At the ML-r²SCAN level, triclinic RbMn(HF₂)F₄ (P-1) shows a hole DOS mass mdh of 17 m_e. According to ML-r2SCAN+rVV10, tetragonal CsSrSb (P4/nmm) has a hole DOS mass mdh of 6 m_e. At the ML-r2SCAN+rVV10 level, hexagonal C₉H₁₄ZnN₅S₃ (P6₃/m) shows a hole DOS mass mdh of 11 m_e. According to ML-r²SCAN, Mg2CdSi3Ag6Te4S8 (P-1) has a hole DOS mass mdh of 1.8 m_e. According to ML-r²SCAN, monoclinic Cs₂NaAlO₃ (C2/m) has a hole DOS mass mdh of 10 m_e. At the ML-r2SCAN+rVV10 level, rhombohedral Lu₄AgBiS₈ (R3m) shows a hole DOS mass mdh of 2.5 m_e. According to ML-r2SCAN+rVV10, orthorhombic TaBrF₈ (Pcca) has a hole DOS mass mdh of 19 m_e. At the ML-r²SCAN level, CaTi2O5 (Pmmn) shows a hole DOS mass mdh of 6 m_e. According to ML-r2SCAN+U, monoclinic Li₄FeCoCu₂O₈ (P2₁/c) has a hole DOS mass mdh of 5 m_e. According to ML-r2SCAN+rVV10, Nd4AgBiS8 (R3m) has a hole DOS mass mdh of 4 m_e. According to ML-r2SCAN+rVV10, monoclinic Na₃Sr₂CaErCl₁₂ (Cm) has a hole DOS mass mdh of 5 m_e. At the ML-r2SCAN+rVV10 level, triclinic Ge₇H₈CuIP₂O₂ (P-1) shows a hole DOS mass mdh of 2.8 m_e.